A fitted model's guesses for real and hypothetical materials:

Crystal & Symmetry & System & Method & Result \\
\hline
Zn$_2$OSe & I-42d & O vacancy hopping, ion charge: -2, path: the easiest & ML-r2SCAN on a learned potential's paths & migration barrier 1.66 eV \\
SrCaLa$_2$Te$_4$ & P2/m & - & ML-DFT-HSE06 & estimated band gap 0.00 eV \\
fcc silver & - & dilute W dopant & ML-DFT-r2SCAN & heat of solution from its element 3.40 eV \\
BaGd$_2$NiO$_5$ & P4/mbm & at 300 K & ML-DFT-r2SCAN & isotopically pure lattice thermal conductivity 3.16 W/(m K) \\